Learned estimates of DFT results (not calculations)

interface of Si$_{1-x}$Ge$_{x}$ (x = 0.5) with In$_{x}$Al$_{1-x}$As (x = 0.125), coherently strained to (001)-oriented Si$_{0.375}$Ge$_{0.625}$ by ML-HSE06+SOC (remark: this method failed a lab check) → hole barrier from the first layer into the second 0.54 eV
interface of In$_{0.3125}$Ga$_{0.6875}$As$_{0.4375}$P$_{0.5625}$ with GaAs$_{1-x}$P$_{x}$ (x = 0.1875), coherently strained to (110)-oriented GaAs by ML-HSE06+SOC (remark: this method failed a lab check) → hole barrier from the first layer into the second -0.14 eV
interface of GaAs$_{1-x}$Sb$_{x}$ (x = 0.4375) with GaAs$_{1-x}$Sb$_{x}$ (x = 0.625), coherently strained to (001)-oriented Si$_{0.5}$Ge$_{0.5}$ by ML-HSE06+SOC (remark: this method failed a lab check) → hole barrier from the first layer into the second -0.21 eV
interface of In$_{x}$Ga$_{1-x}$As (x = 0.5625) with Si$_{1-x}$Ge$_{x}$ (x = 0.9375), coherently strained to (001)-oriented In$_{0.5}$Ga$_{0.5}$P by ML-HSE06+SOC (remark: this method failed a lab check) → hole barrier from the first layer into the second -0.31 eV
Ge0.875Sn0.125/In0.75Ga0.25As0.125P0.875 on GaAs(110) by ML-HSE06+SOC (remark: this method failed a lab check) → hole barrier from the first layer into the second 1.02 eV
interface of AlAs$_{1-x}$Sb$_{x}$ (x = 0.6875) with In$_{x}$Al$_{1-x}$As (x = 0.5625), coherently strained to (110)-oriented InP by ML-HSE06+SOC (remark: this method failed a lab check) → hole barrier from the first layer into the second 0.46 eV
interface of MgS$_{1-x}$Se$_{x}$ (x = 0.0625) with AlAs$_{1-x}$Sb$_{x}$ (x = 0.25), coherently strained to (001)-oriented GaAs by ML-HSE06+SOC (remark: this method failed a lab check) → hole barrier from the first layer into the second -2.49 eV
interface of InAs$_{1-x}$P$_{x}$ (x = 0.5) with Al$_{0.5}$Ga$_{0.5}$As$_{0.75}$Sb$_{0.25}$, coherently strained to (001)-oriented InP by ML-HSE06+SOC (remark: this method failed a lab check) → hole barrier from the first layer into the second -0.20 eV